Rough figures, taken from calculations and perturbed at random.

Within approximate HSE, the binding energy (positive if they attract) (between neutral defects) for C on Si's site next to Ti on Si's site in β-Si3N4 (P63/m) comes to -0.34 eV.
Next is O-site S adjacent to Zn-site In in wurtzite ZnO, where approximate HSE puts the binding energy (positive if they attract) (between neutral defects) at 0.0 eV.
Next is W-site Ta adjacent to S-site Cl in 2H-WS2 (P63/mmc, #194), where approximate HSE puts the binding energy (positive if they attract) (between neutral defects) at about 2.13 eV.
This section concerns interstitial H adjacent to a substitutional Be dopant in C (Fd-3m, #227), whose binding energy (positive if they attract) (between neutral defects) in approximate HSE is about 4.32 eV.
As for Si-site vanadium adjacent to C-site Cl in 4H-SiC, the binding energy (positive if they attract) (between neutral defects) with approximate HSE comes out at about 2.03 eV.
The short answer is that the approximate HSE binding energy (positive if they attract) (between neutral defects) for a vacancy on the B sublattice adjacent to an As-on-B antisite defect in cubic BAs is 2.40 eV.
When Se-site N adjacent to Zn-site Li in zinc-blende ZnSe is treated with approximate HSE, the binding energy (positive if they attract) (between neutral defects) is 0.44 eV.
Q: What is the approximate HSE binding energy (positive if they attract) (between neutral defects) for N-site P adjacent to Ga-site Ge in hexagonal GaN? A: about 0.18 eV.
The value we adopt for the approximate HSE binding energy (positive if they attract) (between neutral defects) of In on Cd's site next to interstitial H in zinc-blende CdTe (F-43m) is about 1.3 eV.
